Estimates, from a fitted model

# ML-estimated Debye temperature θ_D [K]; ML-estimated thermal conductivity κ [W/(cm K)]; ML-estimated linear thermal expansion coefficient [10⁻⁶/K]; ML-estimated highest phonon frequency [meV]; ML-estimated elastic modulus E [GPa]
LuP2Ru = 361 0.126 10.1 51.3 200
V4Ir2S = 359 0.052 9.0 50.8 240
Cs3IrF7 = 172 0.0099 26.0 67.3 29
RbOsNO = 230 0.0449 15.1 121 90
LaGe2Sb2 = 253 0.109 14.1 25.1 90
BaCaAg2As2 = 233 0.0154 16.9 24.3 80
LuCo8Fe4 = 392 0.311 10.0 40.1 190
Ga0.95In0.05P = 431 0.347 5.1 46.7 130